According to ML-r²SCAN, a single Fe ↔ Ga site swap in AlGaFeS4 in F-43m (charge: 0) has an energy required to interchange two atoms on nearby lattice sites of 0.58 eV.